crystal	space group	system	theory	remark	result
SrAu4Ga2	Cmmm	(010) surface	ML-DFT (r2SCAN)	-	E_vac − E_F 3.39 eV
Cd (10-10) contact to 1L MoSSe (S side down)	-	-	ML-r²SCAN+rVV10 with HSE06 band edges	this method failed a lab check	Schottky barrier to the conduction band 0.27 eV